To the reader: each result here is what a machine-learned model estimates the named functional would give, not a calculation or measurement. Some random noise has been added.

With the ML-HSE06 functional, the neutral complex binding energy for a pair of adjacent defects in Ge comprising interstitial H and a substitutional Br atom works out to 2.0 eV.
ML-r2SCAN puts the segregation energy (dopant energy at the best interface site minus that inside the semiconductor) for the C-on-Si substitution located at the Si(110)/Ni2Ge (Co2Si type) boundary (remark: an idealized interface) at -0.2 eV.
Density functional theory with ML-r2SCAN puts the film-substrate work of separation (including relaxation, with the impurity remaining on the surface where it is more stable) for the interface between In(101) and TeO2(101) (paratellurite structure) containing a sheet density of 1.2e15 H atoms per cm² (remark: not checked against measurements) at 0.05 J/m².
[ML-r2SCAN] The solute segregation energy (energy with the dopant at its preferred interface site less that with it in the semiconductor) for the Na_i defect at the boundary between Si(111) and a film of Pd5B2 (remark: an idealized interface) is -2.4 eV.
Using ML-r2SCAN, we find that the relaxed separation work for the interface between Tl(0001) and Mo2C(110) (ζ-Fe2N structure) containing 1/3 ML of F (remark: not checked against measurements) is 1.0 J/m².
In the ML-r2SCAN description of the Pt(001)/Si2N2O(110) (sinoite structure) interface after the addition of 11.9 atoms/nm² of S (remark: not checked against measurements), the film-substrate work of separation (including relaxation, with the impurity remaining on the surface where it is more stable) is 0.7 J/m².
Going by ML-r2SCAN, the relaxed interfacial work of separation for the interface between TiN(001) and ilmenite-type ZnTiO3(10-14) containing 4.4e14 F atoms per square centimetre (remark: not checked against measurements) should be about 0.6 J/m2.
Going by ML-r2SCAN, the work of adhesion (energy per area to part the interface into relaxed surfaces, leaving the impurity where the energy is lower) for the Cr(110)-on-NiGe(011) (MnP structure) interface carrying 11.2 atoms/nm² of H (remark: not checked against measurements) should be 1.8 J/m².
For reference, the ML-HSE06 pair dissociation energy (energy needed to split the neutral pair into isolated neutral defects) for one Mo atom in an interstitial position and Sb substituting for Te side by side in zinc-blende ZnTe is about 2.0 eV.
Our ML-r2SCAN estimate of the bulk-to-interface transfer energy (dopant energy at the best interface site minus that in the semiconductor) for a single Sc interstitial at the interface that Ge(001) forms with Cr (remark: an idealized interface) is -2.7 eV.
[ML-HSE06] The total binding energy (fully separated minus clustered, neutral charge states throughout) for a vacancy whose nearest neighbours include one Be and one B in silicon is 2.5 eV.
The ML-r2SCAN+rVV10 functional places the interfacial work of separation for Na(110) on B-ended aluminium diboride-type TiB2(0001) with F impurities at 2.8e14 cm⁻² trapped beneath the film (remark: this method has passed no lab check, and failed one on pairs that react) at 1.95 J/m2.
The defect binding energy (pair and separate parts all uncharged, positive means bound) for the first-neighbour pair formed by one N atom in place of a host O atom and substitutional C on the Ge site in rutile GeO2, according to ML-HSE06, is about 1.6 eV.
If you need the segregation energy per dopant atom for C at an interstitial site at the boundary between Si(001) and a film of Ga (α-gallium) (remark: an idealized interface), ML-r2SCAN gives about -1.8 eV.
The predicted binding energy of the added interstitial for the complex formed when one Zr atom in an interstitial position joins a vacancy whose nearest neighbours include four Te in germanium (remark: all defects neutral), using ML-HSE06, is about 1.4 eV.
Going by ML-r2SCAN, the interfacial segregation energy (energy at the preferred interface site, taking the semiconductor interior as zero) for the ZrGe/Ge(111) heterointerface hosting an interstitial Mo atom (remark: an idealized interface) should be about -2.16 eV.
